Please note that all values here are machine-learned estimates of the indicated method's results, not actual calculations or measurements. Some random noise has been added.

We report the surrogate HSE06 binding energy (positive if they attract) (between neutral defects) for C on Si's site next to interstitial Cl in diamond cubic Si (Fd-3m) as about 0.26 eV.
For reference, the surrogate r2SCAN+rVV10 relaxed work of separation for a film of Ni(001) on baddeleyite-type HfO₂(001) with 1.1e15 atoms/cm² of Al at the interface (remark: this method failed a lab check: a work of adhesion's change between two substrates) is 2.3 J/m².
According to surrogate HSE06, the binding energy of the complex for neutral pair from neutral constituents (> 0 is attractive) for Hf on Cu's site next to interstitial Mo in Cu2O (Pn-3m) equals 2.1 eV.
In the case of the Au(111)/AlF₃(112̄0) junction incorporating H at a dose of 5.8e14 cm^-2 (remark: this method failed a lab check: a work of adhesion's change between two substrates), the relaxed separation work (lower of the values for leaving the impurity on the film or on the substrate) from surrogate r2SCAN+rVV10 is 0.3 J/m².
Surrogate r2SCAN relaxed film-substrate work of separation for the Co(0001)/quartz-type SiO₂(0001) interface after the addition of a sheet density of 4.9e14 F atoms per cm² (remark: not checked against measurements): 0.1 J/m².
With exchange and correlation described by surrogate HSE06, the neutral-pair binding energy for a pair of adjacent defects in 1L WS₂ comprising Se occupying one S site and Mo at a site normally held by W is 0.6 eV.
Within surrogate r2SCAN+rVV10, the work of adhesion (energy per area to part the interface into relaxed surfaces, leaving the impurity where the energy is lower) for the Pd(001)/TiN(001) interface with an amount of B equivalent to 0.33 ML (remark: this method has passed no lab check, and failed one on pairs that react) comes to 2.4 J/m².
The surrogate r2SCAN relaxed interfacial work of separation for the In(101)/Ta₂C(0001) interface with 1.1e15 atoms/cm² of F (remark: not checked against measurements) is 0.56 J/m².
Our surrogate r2SCAN estimate of the bulk-to-interface segregation energy for Bi occupying one Ge site at the In/Ge(110) interface (remark: an idealized interface) is about -1.5 eV.
In the case of Mg at a site normally held by Si at the interface between a-Ga₀.₇La₀.₃O₁.₅ and Si(100) (remark: an idealized interface; a learned potential made the glass), the interface segregation energy (referenced to the dopant inside the semiconductor, negative if the best interface site attracts it) from surrogate r2SCAN is -0.9 eV.
Property: binding energy of the complex for neutral defects (positive = bound); system: bismuth at the oxygen position neighboring iron at the indium position (Bi_O–Fe_In) in cubic In2O3; surrogate HSE06 value: 2.1 eV.
